So the ML-estimated average atomic volume of AgCr2RbO7 is 16.08 Å³.
So the ML-estimated band gap energy of Al4Sc6O15 is 6.36 eV.
So the ML-estimated high-frequency dielectric constant of Ce5S7 is 7.2.
So the ML-estimated elastic constant C11 of TiSb0.015C0.86N0.085 is 540 GPa.
So the ML-estimated average atomic volume of RuNaGe2O6 is 12.32 Å³.
So the ML-estimated bulk modulus B of LiCrMn2O6 is 119 gigapascals.
So the ML-estimated band gap energy of MnSrSi2O6 (C2/c) is 5.73 eV.
So the ML-estimated band gap energy of SiAsRh (Cc) is 1.25 eV.
So the ML-estimated band gap energy of InSi6S8 is 2.17 eV.
So the ML-estimated lattice contribution to the thermal conductivity of TaS is 9.7 W/(m K).
So the ML-estimated formation enthalpy of GeSe0.4S0.6 is -0.33 eV/atom.
So the ML-estimated microhardness of NbY2NdO7 is 7.7 GPa.
So the ML-estimated average atomic volume of CoLiTe2O6 is 13.22 Å³.
So the ML-estimated Debye temperature of Co2Cs3SbS6 is 187 K.
So the ML-estimated highest optical phonon frequency of AsNCl6O2 is 1500 cm⁻¹.
So the ML-estimated formation enthalpy of Y2Er is -0.03 eV/atom.